| formula | space group | case | method | remark | result |
|---|---|---|---|---|---|
| Ca3CeAl2N6 | I-42m | (001) surface, from the bulk band edges | ML-HSE06 | - | VBM depth below vacuum 3.27 eV |
| In$_{0.625}$Ga$_{0.375}$As$_{0.9375}$Sb$_{0.0625}$/GaP heterojunction, pseudomorphic on InP(001) | - | - | ML-HSE06 + SOC | this method failed a lab check | CBO (GaP − In$_{0.625}$Ga$_{0.375}$As$_{0.9375}$Sb$_{0.0625}$) 0.42 eV |
| GaP$_{0.6875}$As$_{0.3125}$/In$_{0.25}$Ga$_{0.75}$As$_{0.6875}$P$_{0.3125}$ heterojunction, pseudomorphic on GaAs(001) | - | - | ML-HSE06 + SOC | this method failed a lab check | VBO (GaAs$_{0.3125}$P$_{0.6875}$ − In$_{0.25}$Ga$_{0.75}$As$_{0.6875}$P$_{0.3125}$) -0.11 eV |
| Sn$_3$Bi$_2$Se$_6$ | Cmcm | - | ML-HSE06 | - | predicted bandgap energy 0.25 eV |